Surrogate-model predictions

Calculations on Cmcm Nb2B3(010) on Pmc21 AlGaN2(010) [wurtzite (10-10)] with ML-estimated r2SCAN+rVV10 (remark: this method failed a lab check: work of separation) yield an interfacial work of separation of 2.86 J m-2.
With ML-estimated r2SCAN+rVV10, we obtain for an YNi2(110)/ZrTe3(001) junction an interfacial work of separation of 2.08 J m-2.
With ML-estimated r2SCAN+rVV10, we obtain for a CoGe2(110)/AgGaS2(101) junction (remark: this method failed a lab check: work of separation) an interfacial work of separation of 1.56 J m-2.
With ML-estimated r2SCAN+rVV10, we obtain for a PrHg(111)/SrTiO3(100) junction (remark: this method failed a lab check: work of separation) an interfacial work of separation of 1.87 J m-2.
With ML-estimated r2SCAN+rVV10, we obtain for Pb(001) on AlPO4(10−12) (berlinite structure) (remark: this method failed a lab check: a work of adhesion's change between two substrates) an interfacial work of separation of 0.25 J m-2.
With ML-estimated r2SCAN+rVV10, we obtain for Pnma Cr3C(011) on I41/amd Sn(110) an interfacial work of separation of 2.92 J m-2.
Calculations on an YbIn(111)/TaSi2(0001) junction with ML-estimated r2SCAN+rVV10 yield an interfacial work of separation of 2.39 J m-2.
Calculations on a CaGeN2(110)/AlAs(110) junction with ML-estimated r2SCAN+rVV10 yield an interfacial work of separation of 1.04 J m-2.